Predictions of a model fitted to DFT for known or invented materials (not simulated directly):

Calculations on Ta6NiBi [No. 200] with ML-DFT (r2SCAN) yield a modulus of rigidity of 64 GPa.
With ML-DFT (r2SCAN), we obtain for NaLi2Yb6Cl15 [No. 15] a modulus of rigidity of 15.4 GPa.
With ML-DFT (r2SCAN), we obtain for Ce3TiIn4Si6Te2 [No. 44] a modulus of rigidity of 34.0 GPa.
With ML-r²SCAN+rVV10, we obtain for Lu2Ni2Cl [No. 187] a modulus of rigidity of 24.1 GPa.